Machine-learning estimates, not calculations

{"formula": "NiSi", "sg": "Pnma", "case": "Ti_Si–V_Si complex, orthorhombic", "xc": "ML-predicted r2SCAN", "hopping barrier for long-range diffusion [eV]": 1.68}
{"formula": "litharge-type SnO", "case": "C substituting for O next to one C atom in place of a host O atom", "xc": "ML-predicted HSE06", "remark": "shallow levels aren't counted", "+4/+1 level relative to the VBM [eV]": 0.39}
{"formula": "monoclinic ZrO2", "sg": "P21/c", "case": "nearest-neighbour pair of Sr on the Zr sublattice and one Cl atom in an interstitial position", "xc": "surrogate HSE06", "binding energy, neutral complex from neutral partners [eV]": 2.05}
{"formula": "rutile TiO2", "case": "C on O's site next to Te on O's site", "xc": "ML-HSE06", "binding energy of the +4 complex [eV]": 0.62}
{"formula": "zinc-blende InP", "case": "Sn_In-W_In pair", "xc": "estimated HSE06", "remark": "shallow levels aren't counted", "(+4/+3) level measured from the valence band maximum [eV]": 0.04}
{"formula": "rutile GeO2", "case": "Ta_Ge-Cl_i pair", "xc": "surrogate HSE06", "remark": "shallow levels aren't counted", "transition level for +2/0 relative to the VBM [eV]": 2.54}
{"formula": "bixbyite Y2O3", "case": "1NN complex of the Ga-on-Y substitution with Zr on the Y sublattice", "xc": "ML-estimated HSE06", "binding energy for E_F pinned at the conduction band's bottom [eV]": 0.06}
{"formula": "hexagonal La2O3", "case": "single B atom replacing La in the first coordination shell of a vacant O site", "xc": "ML-HSE06", "neutral-state association energy [eV]": 0.38}
{"formula": "CaF2", "sg": "Fm-3m", "case": "substitutional C on the Ca sublattice next to W at a Ca site", "xc": "ML-HSE06", "remark": "shallow levels aren't counted", "thermodynamic +2/+1 level above the valence band [eV]": 4.94}
{"formula": "α-quartz SiO2", "case": "complex of F on the O site and an extra, interstitial O atom", "xc": "ML-predicted HSE06", "remark": "shallow levels aren't counted", "0/-1 level, VBM-referenced [eV]": 2.4}
{"formula": "diamond-cubic Ge", "sg": "Fd-3m", "case": "nearest-neighbor pair of W on the Ge site and In substituting for Ge", "xc": "ML-predicted HSE06", "fixed-charge binding energy (q = +1) [eV]": 0.96}
{"formula": "silicon", "case": "nearest-neighbor pair of a silver atom occupying a silicon site and silver in place of one silicon atom", "xc": "surrogate HSE06", "binding energy with pair and constituents neutral [eV]": 1.71}
{"formula": "CdTe", "sg": "F-43m", "case": "Cr atom at an interstitial site [+3], zinc-blende", "xc": "ML-estimated HSE06", "rate-limiting migration barrier [eV]": 0.89}
{"formula": "HfZrO4", "sg": "Pc", "case": "La in place of one Zr atom next to a Mg atom occupying a Zr site, an ordered alloy", "xc": "ML-predicted HSE06", "binding energy (attraction positive) for La_Zr(-1) + Mg_Zr(0) → La_Zr–Mg_Zr(-1) [eV]": 1.02}
{"formula": "bulk 2H-WS2", "case": "As(i)(-1)", "xc": "ML-predicted r2SCAN", "migration barrier [eV]": 1.1}
{"formula": "α-Al2O3", "case": "single Zr atom replacing Al with the S-on-O substitution as its nearest neighbour", "xc": "ML-predicted HSE06", "binding energy of the +1 complex [eV]": 0.14}
{"formula": "tetragonal SrTiO3", "sg": "I4/mcm", "case": "Na on Sr's site next to interstitial vanadium (V, which isn't a vacancy)", "xc": "surrogate HSE", "remark": "shallow levels aren't counted", "transition level above valence band (+1/0) [eV]": 2.82}
{"formula": "BN", "sg": "F-43m", "case": "complex of substitutional Ca on the B sublattice and P substituting for N", "xc": "ML-HSE06", "binding energy evaluated at the conduction band's bottom [eV]": -0.67}
{"formula": "diamond", "case": "P occupying one C site as a nearest neighbour of an interstitial H atom", "xc": "estimated HSE06", "binding energy of the pair in charge state 0 [eV]": 1.49}
{"formula": "HfSiO4", "sg": "I41/amd", "case": "Mo_Hf substitutional defect immediately neighbouring a single Fe atom replacing Si", "xc": "ML-estimated HSE06", "remark": "shallow levels aren't counted", "(0/-1) level measured from the valence band maximum [eV]": 3.69}
{"formula": "zinc-blende GaSb", "case": "Ga_Sb-N_Sb pair", "xc": "estimated HSE06", "remark": "shallow levels aren't counted", "thermodynamic 0/-1 level above the valence band [eV]": 0.17}
{"formula": "wurtzite GaN", "case": "indium in place of one gallium atom next to interstitial cobalt", "xc": "estimated HSE06", "binding energy of the pair in charge state +3 [eV]": -0.01}
{"formula": "wurtzite BeO", "case": "W on Be's site next to interstitial Fe", "xc": "estimated HSE06", "binding energy of the pair in charge state +4 [eV]": -2.45}
{"formula": "hafnium dioxide", "sg": "Pca2_1, No. 29", "case": "complex formed by Zr at the Hf position and interstitial vanadium", "xc": "ML-HSE06", "remark": "shallow levels aren't counted", "transition level above valence band (+3/+2) [eV]": 2.61}
{"formula": "bixbyite Sc2O3", "case": "interstitial H paired with Ca on the Sc sublattice at nearest-neighbour distance", "xc": "ML-HSE06", "binding energy, neutral complex from neutral partners [eV]": 5.21}
{"formula": "crystalline InGaZnO4, with Ga and Zn ordered in rows", "case": "Ag_In-Na_i pair", "xc": "ML-predicted HSE06", "binding energy (positive if they attract) (between neutral defects) [eV]": 2.95}
{"formula": "4H-SiC", "case": "nearest-neighbor pair of a C interstitial and substitutional As on the C sublattice", "xc": "ML-estimated HSE06", "binding energy when E_F lies at the valence band's top [eV]": -0.77}
{"formula": "zinc-blende SiGe", "case": "B on Ge's site next to P on Ge's site, an ordered alloy", "xc": "surrogate HSE06", "binding energy (positive if they attract) (between neutral defects) [eV]": 1.3}
{"formula": "rhombohedral LaAlO3", "case": "1NN complex of Mg at a site normally held by Al with the Y-on-Al substitution", "xc": "ML-predicted HSE06", "complex binding energy for total charge -1 [eV]": 0.04}
{"formula": "cassiterite (SnO2)", "case": "1NN complex of one Fe atom in place of a host Sn atom with Mg at a site normally held by Sn", "xc": "ML-estimated HSE06", "remark": "shallow levels aren't counted", "thermodynamic -1/-2 level above the valence band [eV]": 1.96}
{"formula": "AlN", "sg": "P63mc", "case": "Mo migration by the vacancy mechanism, wurtzite, on Al's site, paired with a vacancy of Al, charge -2", "xc": "ML-HSE06", "migration barrier [eV]": 2.98}
{"formula": "ZnO", "sg": "P63mc", "case": "interstitial Cr diffusion, wurtzite, charge +1", "xc": "ML-HSE06", "diffusion barrier [eV]": 0.6}